Surrogate-model predictions for real and hypothetical materials (not simulated directly).

Within ML-r2SCAN+rVV10, ThTiS4 (C2/m) (remark: without LO-TO splitting) is found to have a maximum zone-center phonon frequency (no LO-TO splitting) of 355 cm^-1. Within ML-r2SCAN+rVV10, La4RhPS2 (P2/m) is found to have a plasma frequency ω_p of 2.49 eV.